Machine-learning estimates, not calculations

formula & symmetry & case & method & remark & result \\
\hline
alpha-aluminum oxide & R$\bar{3}$c, rhombohedral & F$_\text{i}$–Se$_\text{O}$ & ML-estimated hybrid DFT (HSE06) & - & E$_b$ for Fermi energy at mid-gap (energy cost of separating the pair) 0.4 eV \\
ordered Hf$_{0.5}$Zr$_{0.5}$O$_2$ & Pc, monoclinic & F$_\text{i}$–Se$_\text{O}$, ordered alloy phase & ML-predicted hybrid DFT (HSE06) & - & E$_b$ for neutral pair from neutral constituents (energy cost of separating the pair) 1.1 eV \\
2H-tungsten disulfide & - & complex of vanadium at an interstitial site and manganese at an interstitial site & ML-estimated hybrid DFT (HSE06) & shallow levels aren't counted & trap level E$_t$ − E$_v$ (3+/2+) 0.03 eV \\
anatase titanium dioxide & I4$_1$/amd, tetragonal & Mn$_\text{Ti}$–Al$_\text{Ti}$ & surrogate hybrid DFT (HSE06) & - & E$_b$ for (Al$_\text{Ti}$–Mn$_\text{Ti}$)$^{3+}$ formed from Al$_\text{Ti}^{0}$ + Mn$_\text{Ti}^{3+}$ (energy cost of separating the pair) 0.15 eV \\
ceria (cerium dioxide) & Fm$\bar{3}$m, cubic & Ce$_\text{i}$–C$_\text{O}$ & ML-estimated hybrid DFT (HSE06) & shallow levels aren't counted & trap level E$_t$ − E$_v$ (7+/5+) 1.72 eV \\
monoclinic zirconium dioxide & - & diffusion of interstitial vanadium, 2+ charge state & ML-estimated hybrid DFT (HSE06) & - & migration barrier 2.61 eV \\
zinc blende gallium arsenide & - & H$_\text{i}$–Mo$_\text{Ga}$ & surrogate hybrid DFT (HSE06) & shallow levels aren't counted & trap level E$_t$ − E$_v$ (1+/0) 0.71 eV \\
quartz (silica) & P3$_2$21, trigonal & Li$_\text{i}$–Nb$_\text{Si}$ & surrogate hybrid DFT (HSE06) & - & E$_b$ for (Nb$_\text{Si}$–Li$_\text{i}$)$^{0}$ formed from Nb$_\text{Si}^{1-}$ + Li$_\text{i}^{1+}$ (energy cost of separating the pair) 1.79 eV \\
bixbyite scandia & - & migration of the La$_\text{Sc}$–V$_\text{Sc}$ pair, 3- charge state & estimated DFT (r2SCAN) & - & migration barrier 2.83 eV \\
IGZO & P2/m, monoclinic & Ta$_\text{Zn}$–Al$_\text{In}$, ordered alloy phase & estimated hybrid DFT (HSE06) & shallow levels aren't counted & trap level E$_t$ − E$_v$ (2+/1+) 2.74 eV \\
diamond-cubic germanium & - & O$_\text{i}$–Mn$_\text{i}$ & ML-estimated hybrid DFT (HSE06) & - & E$_b$ for (Mn$_\text{i}$–O$_\text{i}$)$^{1+}$ formed from Mn$_\text{i}^{1+}$ + O$_\text{i}^{0}$ (energy cost of separating the pair) 0.68 eV \\
bixbyite yttria & - & Sn$_\text{Y}$–Mg$_\text{Y}$ & estimated hybrid DFT (HSE06) & - & E$_b$ for (Mg$_\text{Y}$–Sn$_\text{Y}$)$^{1+}$ formed from Mg$_\text{Y}^{0}$ + Sn$_\text{Y}^{1+}$ (energy cost of separating the pair) 0.36 eV \\
diamond-cubic silicon & - & migration of the B$_\text{Si}$–V$_\text{Si}$ pair, 2- charge state & ML-hybrid DFT (HSE06) & - & migration barrier 2.26 eV \\
ferroelectric orthorhombic hafnia & - & N$_\text{i}$–Cd$_\text{Hf}$ & estimated hybrid DFT (HSE06) & shallow levels aren't counted & trap level E$_t$ − E$_v$ (1+/0) 1.71 eV \\
monoclinic gallium(III) oxide & - & C$_\text{i}$–Ti$_\text{Ga}$ & surrogate hybrid DFT (HSE06) & - & E$_b$ for (Ti$_\text{Ga}$–C$_\text{i}$)$^{3+}$ formed from Ti$_\text{Ga}^{1+}$ + C$_\text{i}^{2+}$ (energy cost of separating the pair) -0.78 eV \\
4H-silicon carbide & - & Sc$_\text{C}$–Ge$_\text{Si}$ & surrogate hybrid DFT (HSE06) & shallow levels aren't counted & trap level E$_t$ − E$_v$ (1+/0) 1.19 eV \\